Ti23S25 (Pm) | ML-r2SCAN | E_form: -1.6 eV/atom